Ba₂MgWO₆ (111) [Fm-3m]/ZnGeP₂ (100) [I-42d] heterojunction; ML-r²SCAN+rVV10 with HSE06 band edges; valence-band edge of Ba₂MgWO₆ above that of ZnGeP₂ -2.17 eV
MgBe₂Cu₃As₃ (space group Pnma), (011) face; ML-r2SCAN; vacuum work function 4.11 eV
1L Sb₂Te₃/Ag (100) interface; ML-r²SCAN+rVV10; unrelaxed separation energy per unit area 0.85 J m-2
C₁₀H₈RhN₂Te₂ (space group C2/c); ML-HSE06; predicted Eg 1.66 eV
Co₃Ir₃SeS₂ (space group P6₃mc); ML-r2SCAN; bulk modulus B0 128 GPa
RbKLiFeF₆ (space group F-43m); ML-r2SCAN; bulk modulus B0 50.1 GPa
Tl solute in Ag at 800 K; ML-r2SCAN; ΔG_seg at grain boundaries -0.23 eV
Co₂BiS (space group P6₃/mmc), (20-21) face; ML-r2SCAN; surface energy σ 0.64 J m-2
KCu₂VS₄ (space group Ama2), F_{S}; ML-r²SCAN with HSE06 band edges (remark: further charges may be stable); (0/1−) thermodynamic transition level above the valence band edge 2.03 eV
Pnma CaSc2O4(001) on Fm-3m Au(100); ML-r²SCAN+rVV10 (remark: this method failed a lab check); W_sep 1.04 J m-2
CrTe₂ bilayer; ML-r²SCAN+rVV10 (remark: this method failed a lab check); work of separation W_sep 0.509 J m-2
RhTi₄S₈ (space group C2/m), V_{Ti}[0], Ti-rich; ML-r2SCAN; formation enthalpy 4.73 eV
1L arsenene/Au (110) interface; ML-r²SCAN+rVV10 with HSE06 band edges (remark: this method failed a lab check); Schottky barrier Φn 0.65 eV
Hf₂Mg (space group C2/m), (001) face; ML-r2SCAN; surface energy σ 1.26 J m-2
VNi₂/diamond (001) interface; ML-r²SCAN with HSE06 band edges (remark: this method failed a lab check); Schottky barrier Φn 4.07 eV
La₂Hf₂O₇ (110) [Fd-3m]/PtP₂ (110) [Pa-3] stack; ML-r²SCAN+rVV10 (remark: this method failed a lab check); W_sep 0.87 J m-2